Crystal	Space group	Theory	Result
LaRhCuGa$_2$	#123	ML-r²SCAN	interband ε2 (1 eV) 23.3
AlGaN$_2$(100) (Pmc2$_1$) [wurtzite (11-20)]/Cu(111) (Fm$\bar{3}$m) junction, fit 4	-	ML-r²SCAN+rVV10	shortest distance across 1.99 Å
Mn$_5$VSe$_{12}$	#2	ML-r²SCAN+U+rVV10	elastic constant (C33) 39 GPa
Np$_2$LaO$_6$	#164	ML-r²SCAN+U	interband ε2 (1 eV) 1.40